Crystal & Symmetry & Method & θ$_D$ (from mean phonon frequency) [K] \\
\hline
orthorhombic Ca$_2$PdF$_6$ & Cmce, #64 & ML-r2SCAN & 504 \\
monoclinic KNaSi$_2$O$_5$ & P2$_1$/c, #14 & ML-r2SCAN+rVV10 & 862 \\
orthorhombic YAg & Cmcm, #63 & ML-r2SCAN & 201 \\
monoclinic MnAl$_7$Fe$_4$ClO$_{16}$ & C2/m, #12 & ML-r2SCAN+U & 812 \\
tetragonal Zr$_3$ReOsSi$_2$ & I4$_1$md, #109 & ML-r2SCAN & 376 \\
orthorhombic MgWB$_2$O$_7$ & Pbcm, #57 & ML-r2SCAN & 1045 \\
cubic Ir$_3$O$_4$ & Pm$\bar{3}$n, #223 & ML-r2SCAN & 704 \\
NiSeO3 & Pnma & ML-r2SCAN+U & 697 \\
orthorhombic BiNiO$_2$F & Imma, #74 & ML-r2SCAN+rVV10 & 525 \\
monoclinic B$_4$H$_5$LiO$_6$ & P2$_1$, #4 & ML-r2SCAN+rVV10 & 1839 \\
tetragonal In$_4$GeAs$_2$Te & I$\bar{4}$2m, #121 & ML-r2SCAN+rVV10 & 257 \\
orthorhombic Sc$_3$Co$_3$Ga$_8$ & Immm, #71 & ML-r2SCAN & 329 \\
trigonal LaMg$_2$Bi$_2$ & P$\bar{3}$m1, #164 & ML-r2SCAN & 241 \\
rhombohedral Gd$_6$WO$_{12}$ & R$\bar{3}$, #148 & ML-r2SCAN & 598 \\
NF3·3HF & P1 & ML-r2SCAN+rVV10 & 1476 \\
monoclinic NaSr(N$_3$)$_3$ & C2/c, #15 & ML-r2SCAN & 1050 \\